These calculated values have been blurred a little, so none is exact.

Result for a NiAl(110) contact on Bi<sub>2</sub>In<sub>4</sub>S<sub>9</sub>(001) (remark: this method failed a lab check: a barrier's change between two metals on one substrate), approximate r2SCAN+rVV10 with HSE06 band edges level, Schottky barrier height for electrons: about 0.26 eV.
Checked the approximate r2SCAN+rVV10 with HSE06 band edges Schottky barrier height for electrons for a SrTl(100) contact on LaYO<sub>3</sub>(100) (remark: this method failed a lab check: a barrier's change between two metals on one substrate) and got 1.05 eV.
Approximate r2SCAN with HSE06 band edges puts the Schottky barrier height for electrons for Si(110) contacted by ZrSi, with segregated Ga (remark: this method failed its lab check) at 0.28 eV.
The approximate r2SCAN with HSE06 band edges value of the Schottky barrier height for electrons for β-Ga<sub>2</sub>O<sub>3</sub>(010) contacted by Re<sub>2</sub>P (remark: this method failed its lab check) is 0.71 eV.
Turning to Ho on α-Ga2O3(11-20) (remark: this method failed its lab check; 4f levels left out), the approximate r2SCAN with HSE06 band edges Schottky barrier height for electrons amounts to about 0.45 eV.
Approximate r2SCAN+rVV10 with HSE06 band edges | a Hf(0001) contact on Mg<sub>2</sub>V<sub>2</sub>O<sub>7</sub>(001) (remark: this method failed a lab check: a barrier's change between two metals on one substrate) | Schottky barrier height for electrons | about -0.25 eV
The entry for GaAs(110) contacted by Mo (remark: this method failed a lab check: a barrier's change between two contacts on one III–V crystal; this method failed a lab check: a barrier's change between two nitrides or other such compounds on Si or Ge) records the approximate r2SCAN with HSE06 band edges Schottky barrier height for electrons as 0.31 eV.
For amorphous Al0.9Si0.1O1.33N0.15 on 4H-SiC (remark: a learned potential made the glass; this method failed a lab check: barrier for electrons), the conduction band discontinuity (barrier for electrons) expected from approximate r2SCAN with hybrid band edges is about 0.61 eV.
Here the Schottky barrier height for electrons for Pd(001) on lithium metasilicate-type Li<sub>2</sub>SiO<sub>3</sub>(100) is given by approximate r2SCAN+rVV10 with HSE06 band edges as about 3.4 eV.
With exchange and correlation described by approximate r2SCAN+rVV10 with HSE06 band edges, the Schottky barrier height for electrons for K(110) on orthorhombic perovskite-type NaTaO<sub>3</sub>(010) is about 0.2 eV.
